* InAgGeTe<sub>4</sub> [I-4, no. 82], point defect Mn<sub>In</sub>: ML-r²SCAN+rVV10 with HSE06 band edges (remark: further charges may be stable) (+/0) charge transition level above the VBM 0.08 eV